Approximate values from a learned model for real and hypothetical materials (not first-principles results)

ML-r²SCAN with HSE06's shift predicts that glassy Si<sub>0.08</sub>Te<sub>0.87</sub>S<sub>0.05</sub> (remark: a learned potential made the glass; this method failed a lab check) has a predicted Tauc gap of 0.57 eV.

ML-r²SCAN with HSE06's shift gives glassy Ge<sub>0.66</sub>Ti<sub>0.3</sub>Ba<sub>0.04</sub>O<sub>1.96</sub> (remark: a learned potential made the glass; this method failed a lab check) a predicted Tauc gap of 4.68 eV.

ML-r²SCAN with HSE06's shift predicts that glassy Y<sub>0.54</sub>Zr<sub>0.39</sub>Mg<sub>0.07</sub>O<sub>1.66</sub> (remark: a learned potential made the glass; this method failed a lab check) has a predicted Tauc gap of 5.29 eV.

ML-r²SCAN with HSE06's shift gives glassy Bi<sub>0.12</sub>As<sub>0.16</sub>Sb<sub>0.22</sub>S<sub>0.5</sub> (remark: a learned potential made the glass; this method failed a lab check) a predicted Tauc gap of 1.47 eV.

ML-r²SCAN with HSE06's shift predicts that amorphous Hf97Sc3 oxide (remark: a learned potential made the glass; this method failed a lab check) has a predicted Tauc gap of 5.46 eV.

ML-r²SCAN with HSE06's shift predicts that glassy Sn<sub>0.79</sub>Si<sub>0.13</sub>Ga<sub>0.08</sub>O<sub>1.96</sub> (remark: a learned potential made the glass; this method failed a lab check) has a predicted Tauc gap of 2.51 eV.

ML-r²SCAN with HSE06's shift predicts that glassy Ti<sub>0.66</sub>Hf<sub>0.2</sub>Zr<sub>0.14</sub>O<sub>2</sub> (remark: a learned potential made the glass; this method failed a lab check) has a predicted Tauc gap of 4.13 eV.

ML-r²SCAN with HSE06's shift predicts that amorphous Ge72Hf18Sr10 oxynitride with 46% N (remark: a learned potential made the glass; this method failed a lab check) has a predicted Tauc gap of 3.46 eV.